{"compound": "Si7H7CuNO6", "space_group": "C2/c, no. 15", "method": "ML-r2SCAN+rVV10", "compression modulus [GPa]": 24.0}
{"compound": "SnLi2S2", "space_group": "Pmm2", "system": "S vacancy", "method": "ML-HSE06", "remark": "further charges may be stable", "acceptor level (0/−1) above Ev [eV]": 1.55}
{"compound": "β-Al0.75Ga1.25O3/β-Al1.25In0.5Ga0.25O3 on β-Al0.5In0.5GaO3(001)", "method": "an ML model of a dielectric-dependent hybrid with spin–orbit coupling", "remark": "this method failed a lab check", "electron barrier from the first layer into the second layer [eV]": -0.05}
{"compound": "ordered HgSn0.5Si0.5P2", "space_group": "I-4, no. 82", "method": "ML-r2SCAN", "effective mass of a hole (m*h) [mₑ]": 0.41}
{"compound": "K2ZnSnSe4", "space_group": "P4/nbm", "system": "temperature: 300", "method": "ML-r2SCAN+rVV10", "average lattice thermal conductivity κL at room temperature without isotope scattering (Boltzmann transport equation, r2SCAN) [W/m-K]": 1.61}
{"compound": "Ba2GaGe", "space_group": "Imm2, no. 44", "method": "ML-r2SCAN", "predicted energy band gap [eV]": 0.00}
{"compound": "bilayer PtC4N2H8O4", "method": "ML-r2SCAN+rVV10", "remark": "this method failed a lab check", "ideal work of separation [J/m^2]": 0.399}
{"compound": "Pd2GaSe3", "space_group": "Cc, no. 9", "system": "(1 0 0) face", "method": "ML-r2SCAN", "specific surface energy [J/m^2]": 0.44}